cubic RuPd7 (Fm-3m)
functional: ML-r²SCAN
sunlight absorbed by an opaque piece: 23 %

Ti6PdSe2 (P-62m)
functional: ML-r2SCAN+rVV10
sunlight absorbed by an opaque piece: 39 %

hexagonal Hf4GaC2Cl (P-6m2)
functional: ML-r²SCAN
sunlight absorbed by an opaque piece: 47 %

orthorhombic CaBi2 (Cmmm)
functional: ML-r2SCAN+rVV10
sunlight absorbed by an opaque piece: 33 %

orthorhombic Ca3Ni4In4 (Immm)
functional: ML-r²SCAN
sunlight absorbed by an opaque piece: 36 %

orthorhombic K2ZnInGe2Bi5 (Pbcm)
functional: ML-r2SCAN+rVV10
sunlight absorbed by an opaque piece: 47 %

tetragonal CaRh3P (P4/nmm)
functional: ML-r²SCAN
sunlight absorbed by an opaque piece: 39 %

Ca2AgGa5 (Cmcm)
functional: ML-r²SCAN
sunlight absorbed by an opaque piece: 37 %